Approximate values from a learned model for real and hypothetical materials (not calculations):

We ran ML-r²SCAN+rVV10 with HSE06 band edges on a F-on-Te substitution (F_Te) in vanadium telluride VTe3 [#14] (at the defect's most favorable μ limit) (remark: further charges may be stable) and found that its ΔH_f (E_F = E_VBM + E_g/2) is 1.5 eV.